Estimates from a network trained on simulations for possibly hypothetical materials

Task: estimate the ML-r²SCAN+rVV10 on a learned potential's paths result for migration of the copper vacancy in orthorhombic YCuBaO2Se (No. 63) (ion charge: 1, path: the easiest).
Answer: diffusion barrier 0.64 eV

Q: What does ML-r²SCAN on a learned potential's paths give for O migration by the interstitial mechanism in BiSnIrO6 (P-31c) (path: the easiest)?
A: The diffusion barrier is 1.21 eV.

Q: What does ML-HSE06 on a learned potential's paths give for diffusion of interstitial strontium in orthorhombic Ti2Mg2SrO7 (No. 44) (ion charge: 2, path: the easiest)?
A: The diffusion barrier is 1.13 eV.

Q: What does ML-r²SCAN on a learned potential's paths give for migration of the oxygen vacancy in double perovskite WMgCa2O6 (ion charge: -2, path: the easiest)?
A: The diffusion barrier is 1.34 eV.

Task: estimate the ML-r²SCAN on a learned potential's paths result for diffusion of interstitial rhodium in tetragonal RhCaSb2 (No. 129) (path: the easiest).
Answer: diffusion barrier 0.60 eV

Q: What does ML-r²SCAN on a learned potential's paths give for diffusion of interstitial cadmium in rhombohedral Al4CdAs4Se (No. 160) (ion charge: 2, path: the easiest)?
A: The diffusion barrier is 0.42 eV.

Task: estimate the ML-HSE06 on a learned potential's paths result for migration of the magnesium vacancy in trigonal AgMgLaAs2 (No. 156) (ion charge: 1, path: the easiest).
Answer: diffusion barrier 1.13 eV

Task: estimate the ML-HSE06 on a learned potential's paths result for Sr migration by the interstitial mechanism in Sr3(BH4)3(BTe3) (Cmc21) (charge: 2, path: the easiest).
Answer: diffusion barrier 1.30 eV

Q: What does ML-r²SCAN on a learned potential's paths give for migration of the oxygen vacancy in hexagonal PTi8O7 (No. 189) (path: the easiest)?
A: The diffusion barrier is 2.40 eV.

Q: What does ML-r²SCAN+U on a learned potential's paths give for O migration by the vacancy mechanism in Ca7NiO8 (P4/mmm) (charge: -2, path: the easiest)?
A: The diffusion barrier is 1.94 eV.

Q: What does ML-HSE06 on a learned potential's paths give for diffusion of interstitial thallium in cubic NbTl3S4 (No. 217) (ion charge: 1, path: the easiest)?
A: The diffusion barrier is 0.05 eV.

Q: What does ML-r²SCAN on a learned potential's paths give for migration of the oxygen vacancy in monoclinic Be4SrO5 (No. 5) (ion charge: -2, path: the easiest)?
A: The diffusion barrier is 1.04 eV.

Q: What does ML-HSE06 on a learned potential's paths give for diffusion of interstitial tin in monoclinic ZnSn3O4 (No. 8) (ion charge: 2, path: the easiest)?
A: The diffusion barrier is 0.33 eV.

Task: estimate the ML-r²SCAN+rVV10 on a learned potential's paths result for S migration by the vacancy mechanism in NiS (F-43m) (charge: -2, path: the easiest).
Answer: diffusion barrier 1.18 eV

Task: estimate the ML-r²SCAN on a learned potential's paths result for migration of the sulfur vacancy in tetragonal YS2 (No. 129) (path: the easiest).
Answer: diffusion barrier 0.52 eV

Q: What does ML-r²SCAN on a learned potential's paths give for Ga migration by the vacancy mechanism in ZrGa8C7 (R-3m) (path: the easiest)?
A: The diffusion barrier is 1.19 eV.

Q: What does ML-r²SCAN+rVV10 on a learned potential's paths give for migration of the potassium vacancy in monoclinic InKSe2 (No. 15) (ion charge: 2, path: the easiest)?
A: The diffusion barrier is 0.57 eV.

Task: estimate the ML-r²SCAN on a learned potential's paths result for diffusion of interstitial silver in tetragonal AlCa2AgS4 (No. 121) (ion charge: 1, path: the easiest).
Answer: diffusion barrier 0.08 eV

Task: estimate the ML-r²SCAN on a learned potential's paths result for Ti migration by the interstitial mechanism in TiRuO4 (P-421m) (charge: 2, path: the easiest).
Answer: diffusion barrier 1.63 eV

Task: estimate the ML-r²SCAN on a learned potential's paths result for O migration by the vacancy mechanism in BaZn4SiSnO5 (Pmc21) (charge: -2, path: the easiest).
Answer: diffusion barrier 0.91 eV

Task: estimate the ML-HSE06 on a learned potential's paths result for Se migration by the interstitial mechanism in Zn5SeS4 (I-4m2) (charge: 2, path: the easiest).
Answer: diffusion barrier 0.50 eV

Q: What does ML-r²SCAN on a learned potential's paths give for migration of the strontium vacancy in cubic Ta2Sr2O7 (No. 227) (ion charge: 2, path: the easiest)?
A: The diffusion barrier is 2.25 eV.

Task: estimate the ML-r²SCAN on a learned potential's paths result for migration of the gallium vacancy in cubic AlGaScLa (No. 216) (path: the easiest).
Answer: diffusion barrier 1.03 eV

Q: What does ML-r²SCAN on a learned potential's paths give for migration of the radium vacancy in tetragonal Pd2Ra7BaO12 (No. 91) (ion charge: 2, path: the easiest)?
A: The diffusion barrier is 1.22 eV.